Approximate values: calculated results with some random noise added.

For a Ga self-interstitial adjacent to Ga-site Cd (Ga_i–Cd_Ga) in wurtzite GaN, the association energy for neutral defects (positive means attraction) expected from approximate HSE06 is 3.66 eV.
For reference, the approximate HSE06 E_CBM - E(0/-1) for an O monovacancy adjacent to Hf-site Y (VO–YHf) in ordered Hf0.5Zr0.5O2 (Pc, ordered arrangement of the alloy atoms) is about 1.37 eV.
In the approximate HSE06 with spin–orbit coupling description of substitutional B on Si site 1 (1 Ti, 3 Ge and 1 Si neighbors) in the amorphous Ti0.50(Si,Ge)0.50 contact layer on Si0.5Ge0.5 (sample 18), the dopant segregation energy referenced to the bulk is 0.0 eV.
The approximate r²SCAN+rVV10 with HSE06 band edges prediction for the valence-band offset (Pb3O4 minus SiGe) of an orthorhombic Pb3O4 (100)/cubic SiGe (110) junction is -1.49 eV.
Estimated metastable E(-2/-3) - E_VBM for Sc on Si's site next to interstitial O in 4H-SiC (P63mc) (approximate HSE06): about 2.34 eV.
Checked the approximate HSE06 migration barrier along [1 -1 -1] for interstitial H (H_i) diffusion in LiO3Ta (R3c, rhombohedral, q=+1) and got about 0.94 eV.
For Al-site Sc adjacent to Al-site B (ScAl–BAl) in 2H-AlN, the E(+1/0) - E_VBM at the approximate HSE06 level of theory is about 0.5 eV.
The approximate HSE06 with spin–orbit coupling data give the valence-band offset (In0.5625Ga0.4375As minus GaSb) for the In0.5625Ga0.4375As/GaSb heterojunction, (001) orientation, at the in-plane lattice constant of AlAs0.3125Sb0.6875 as -0.50 eV.
In this work, the metastable E_CBM - E(-1/-2) for the H interstitial adjacent to a Ti monovacancy (H_i–V_Ti) in anatase (O2Ti) at the approximate HSE06 level is 1.64 eV.
The approximate r²SCAN+rVV10 with HSE06 band edges data give the conduction-band offset (MoSi2N4 minus WTeSe) for the 2D heterostructure MoSi2N4/WTeSe as about 0.2 eV.
Estimated association energy for (Ge_Al–Zn_Al) (q = +1) formed from Ge_Al (q = +1) + Zn_Al (q = 0) (positive means attraction) for Al-site Zn adjacent to Al-site Ge (ZnAl–GeAl) in α-Al2O3 (R-3c) (approximate HSE06): 0.5 eV.
Property: E(In site, bulk In0.5Al0.5As) − E(main interface site); system: Cd in place of Al, Ga or In at the interface of In0.5Al0.5As on In0.5Ga0.5As(001) (1.44×10¹⁴ per cm²); approximate r2SCAN value: about 0.2 eV.
For O-site N adjacent to O-site N (NO–NO) in hafnon (HfO4Si) (remark: the host may rearrange around N_O–N_O(+3)), we find the approximate r2SCAN E(+3/+2) - E_VBM to be 0.58 eV.
Our approximate r²SCAN+rVV10 with HSE06 band edges estimate of the valence-band offset (WSi2N4 minus PtSTe) for the 2D heterostructure PtSTe/WSi2N4 (remark: this method failed a lab check: barrier for holes) is about -0.7 eV.
The approximate LDA (Quantum ESPRESSO, on a learned potential's structure) data give the grain boundary segregation energy per defect for a (10-12) grain boundary in Ru with O in hole 1 as -2.53 eV.
We report the approximate r2SCAN E(+3/+2) - E_VBM for an O monovacancy adjacent to Si-site As (VO–AsSi) in α-quartz O2Si (remark: As_Si–v_O(+3) may not be converged; the host may rearrange around As_Si–v_O(+2); As_Si–v_O(+2) may not be converged; at or just beyond a band edge in HSE06) as -1.0 eV.
[approximate r²SCAN+rVV10 with HSE06 band edges] The Schottky barrier height for electrons for 1L-TiS3 in contact with IrO2 (110) (remark: the sheet didn't stay whole; this method failed a lab check: a barrier's change between two contacts, against spectra) is 0.2 eV.
